crystal; theory; remark; result
W3Sc electrode on amorphous HfO2, with 4.5 O/nm² at the interface; ML-DFT-r2SCAN; a learned potential made the glass; work per unit area to separate the interface without relaxation 3.75 J m⁻²
Mg2PN3(100) (Cmc2_1) contacted by LuMg(100) (Pm-3m); ML-r2SCAN+rVV10 with HSE06 band edges; this method failed a lab check; electron barrier height 2.26 eV